Machine-learning estimates, not calculations

compound, theory, remark, work of separation [J/m²]
hexagonal YSi₂(101̄1) on a SrZn₂P₂(0001) substrate, ML-estimated r²SCAN+rVV10, this method failed a lab check: work of separation, 1
Pt₂Si(101) on a Lu(0001) substrate, ML-estimated r²SCAN+rVV10, -, 3.9
YSb(100) on a BeO(101̄0) substrate, ML-estimated r²SCAN+rVV10, this method failed a lab check: work of separation, 1.1
NiB(111) on a Pt(110) substrate, ML-estimated r²SCAN+rVV10, -, 4